## interface between crystalline In$_{3}$Pt and a-HfSiO$_{4}$, with 4.5 O/nm² at the interface
ML-r²SCAN results
remark: a learned potential made the glass
ideal work of separation with unrelaxed surfaces: 1.67 J/m²